Estimates, from a fitted model

For each compound: ML-estimated hardness [GPa]; ML-estimated bulk modulus B [GPa]; ML-estimated thermal conductivity [W/m·K]
GeC, 24.4, 198, 536
CeEuCuO3, 5.9, 100, 2.3
Ta5B3, 27.4, 277, 68
ReZn2Sb, 4.17, 108, 10
Sr3MgTa2O9, 11.5, 148, 3.0
EuSmNaS3, 2.18, 46.6, 1.8
YPd3Se, 3.09, 113, 14
MgCo0.96Mn0.04, 3.93, 90, 16
Bi0.1Ce1.9O3, 7.3, 117, 2.7
Gd2Pt2S2O5, 6.8, 127, 4.9
Nb0.9Au0.1 (Im-3m), 4.39, 189, 26
BiCoNiSi (Fm-3m), 5.2, 121, 11
H3.4Ge0.6, 1.06, 5.4, 3.4
CuSiP2S6, 2.41, 28.6, 2.3
AlO (Fm-3m), 11.2, 150, 26
Mn3Ru (Pm-3n), 5.5, 133, 13
Fe4SiO4, 7.8, 144, 3.1
Sc2Ni, 3.76, 83, 3.4
Zn3CdIn6S13, 2.65, 61, 2.7
Cr7V, 7.1, 182, 57
TbZnAl, 4.71, 72, 18
Cu0.1Ag0.9, 1.61, 108, 340
Gd2Cu3B6, 11.5, 148, 24
Te2La7, 1.11, 42.5, 8